Q: What does ML-r2SCAN+U give for trigonal Sr₃Mn₂TiP₉ [P3̄m1] (remark: without LO-TO splitting)?
A: The highest Γ-point phonon frequency is 430 cm^-1.

Q: What does ML-r2SCAN give for tetragonal CaSc₂As₂P₄ [P4₂/n] (remark: without LO-TO splitting)?
A: The highest Γ-point phonon frequency is 403 cm^-1.

Q: What does ML-r2SCAN+rVV10 give for orthorhombic MnGaSe₂Cl [Pnma] (remark: without LO-TO splitting)?
A: The highest Γ-point phonon frequency is 312 cm^-1.

Q: What does ML-r2SCAN give for orthorhombic La₃SbO₇ [Cmcm] (remark: without LO-TO splitting)?
A: The highest Γ-point phonon frequency is 728 cm^-1.

Task: estimate the ML-r2SCAN result for YNbGe4 [Fddd] (remark: without LO-TO splitting).
Answer: highest Γ-point phonon frequency 267 cm^-1

Task: estimate the ML-r2SCAN result for monoclinic AgSmO₂ [P2₁] (remark: without LO-TO splitting).
Answer: highest Γ-point phonon frequency 562 cm^-1

Q: What does ML-r2SCAN give for trigonal Ca₂H₂(CN₂) [P3̄m1] (remark: without LO-TO splitting)?
A: The highest Γ-point phonon frequency is 2908 cm^-1.

Task: estimate the ML-r2SCAN result for triclinic C₈H₁₂N₂O₅ [P1̄] (remark: without LO-TO splitting).
Answer: highest Γ-point phonon frequency 3406 cm^-1

Q: What does ML-r2SCAN+rVV10 give for Zn2CoSi8Ni3Pt [I-4m2] (remark: without LO-TO splitting)?
A: The highest Γ-point phonon frequency is 423 cm^-1.

Q: What does ML-r2SCAN+rVV10 give for orthorhombic Hg₂CdTeS₂ [Cmc2₁] (remark: without LO-TO splitting)?
A: The highest Γ-point phonon frequency is 280 cm^-1.

Task: estimate the ML-r2SCAN+rVV10 result for monoclinic LiBiTe₂O₈ [C2/c] (remark: without LO-TO splitting).
Answer: highest Γ-point phonon frequency 794 cm^-1

Task: estimate the ML-r2SCAN result for orthorhombic BaAu₂GeS₄ [C222₁] (remark: without LO-TO splitting).
Answer: highest Γ-point phonon frequency 383 cm^-1

Task: estimate the ML-r2SCAN result for monoclinic Zr(SbO₄)F [C2/m] (remark: without LO-TO splitting).
Answer: highest Γ-point phonon frequency 877 cm^-1

Task: estimate the ML-r2SCAN+U result for monoclinic AgFeO₂ [C2/m] (remark: without LO-TO splitting).
Answer: highest Γ-point phonon frequency 628 cm^-1

Task: estimate the ML-r2SCAN+rVV10 result for rhombohedral TbAg₃Te₃ [R3̄] (remark: without LO-TO splitting).
Answer: highest Γ-point phonon frequency 144 cm^-1

Task: estimate the ML-r2SCAN result for rhombohedral La₄Sc₇Ti₁₄Bi₃N₁₆ [R3̄m] (remark: without LO-TO splitting).
Answer: highest Γ-point phonon frequency 649 cm^-1